Estimates for ideal, clean interfaces

Q: What does surrogate r²SCAN+rVV10 give for P4/mmm MnPd(001) on Pnnm CuSe2(101)?
A: The work of separation is 3.1 J m⁻².

Q: What does surrogate r²SCAN+rVV10 give for I4/mmm Gd2BiO2(001) on I-4 Cu2ZnSnS4(100) (remark: this method failed a lab check: work of separation)?
A: The work of separation is 2.9 J m⁻².

Task: estimate the surrogate r²SCAN+rVV10 result for Nb3Pt(111) on top of InSbS3(001) (remark: this method failed a lab check: work of separation).
Answer: work of separation 3.2 J m⁻²

Task: estimate the surrogate r²SCAN+rVV10 result for NbTe2(10-1) on top of ZrSi(001).
Answer: work of separation 1.1 J m⁻²

Task: estimate the surrogate r²SCAN+rVV10 result for P63/m Nb3Se4(10-10) on P42/n Ag4SiO4(110) (remark: this method failed a lab check: work of separation).
Answer: work of separation 1.8 J m⁻²

Task: estimate the surrogate r²SCAN+rVV10 result for P4/mmm SrNb4O6(001) on P-6m2 NbN(10-10).
Answer: work of separation 2.1 J m⁻²

Q: What does surrogate r²SCAN+rVV10 give for Pd4Se(001) on top of Zr2InN(0001)?
A: The work of separation is 4.8 J m⁻².

Q: What does surrogate r²SCAN+rVV10 give for Ir(100) on top of CoGe(100)?
A: The work of separation is 4.1 J m⁻².

Task: estimate the surrogate r²SCAN+rVV10 result for TaN(10-11) [P-6m2] on top of trigonal La2O3(0001) (remark: this method failed a lab check: work of separation).
Answer: work of separation 2.2 J m⁻²

Task: estimate the surrogate r²SCAN+rVV10 result for MgAu(111) on top of PaAs2(001).
Answer: work of separation 1.4 J m⁻²

Q: What does surrogate r²SCAN+rVV10 give for V-terminated V3Si(001) with an In(101) overlayer (remark: this method has passed no lab check, and failed one on pairs that react)?
A: The work of separation is 2.4 J m⁻².

Q: What does surrogate r²SCAN+rVV10 give for FeAl3Si2(100) on top of monoclinic Ga2O3(100) (remark: this method failed a lab check: work of separation)?
A: The work of separation is 0.9 J m⁻².

Task: estimate the surrogate r²SCAN+rVV10 result for BeO(10−10) with an AgMg(110) overlayer (remark: this method failed a lab check: a work of adhesion's change between two substrates).
Answer: work of separation 0.9 J m⁻²

Q: What does surrogate r²SCAN+rVV10 give for BaSnO3(110) on top of Rb2Se(110)?
A: The work of separation is 0.9 J m⁻².

Q: What does surrogate r²SCAN+rVV10 give for MnPS3(001) on top of B6P(01-12)?
A: The work of separation is 1.1 J m⁻².

Task: estimate the surrogate r²SCAN+rVV10 result for CuTe(001) on top of BaAg2(011).
Answer: work of separation 0.9 J m⁻²